Estimates, from a fitted model

For each compound: ML-estimated C13 [GPa]; ML-estimated thermal conductivity κ [W m⁻¹ K⁻¹]; ML-estimated mean atomic volume [Å³ per atom]
hafnium boride HfB3 (I4/mmm, No. 139) = 110 65 9.41
Ba3Rh2O5F2 = 61 1.73 15.91
SrPd2IF5 = 36 1.58 17.99
calcium tin arsenide Ca9Sn3As2 = 19 1.12 30.0
calcium holmium tantalum oxide Ca2HoTaO6 = 90 2.44 13.05
zinc magnesium gallium nitride ZnMg2GaN3 = 72 6.7 11.93
TmOF (R-3m, No. 166) = 90 5.8 12.63
SrZn(CO3)2 = 62 2.28 11.41
Fe-Ni-Sn compound Fe4NiSn = 90 17.7 13.08
SrSF = 36 2.06 19.68
As0.05Sb0.95 = 27 11.8 29.9
BrClSr = 23 1.10 28.6
AgB2 = 90 54 10.02
F2 = 2.7 2.33 15.15